Estimates for ideal, clean interfaces

NbSe2(0001) on top of Ba5Nb4O15(0001) by surrogate r2SCAN+rVV10 (remark: this method failed a lab check: work of separation) → ideal work of separation 0.48 J/m²
HfC(100) on top of BaMg2As2(0001) by surrogate r2SCAN+rVV10 (remark: this method failed a lab check: work of separation) → ideal work of separation 0.86 J/m²
Zr(0001) on top of IrGe4(10-10) by surrogate r2SCAN+rVV10 → ideal work of separation 3.58 J/m²
Mg(10-10) on top of NaMgAs(001) by surrogate r2SCAN+rVV10 (remark: this method failed a lab check: work of separation) → ideal work of separation 0.46 J/m²
Ca(001)/Nb2C(01−12) (anti-CdI2 structure) interface by surrogate r2SCAN+rVV10 (remark: this method has passed no lab check, and failed one on pairs that react) → ideal work of separation 1.94 J/m²
TaMoN(001) on top of Mo3B2(100) by surrogate r2SCAN+rVV10 → ideal work of separation 3.62 J/m²
Ta2C(01-11) on top of AlInP2(100) [zincblende (110)] by surrogate r2SCAN+rVV10 (remark: this method failed a lab check: work of separation) → ideal work of separation 2.36 J/m²
CoSn(20-21) on top of Nb2AlC(0001) by surrogate r2SCAN+rVV10 → ideal work of separation 4.12 J/m²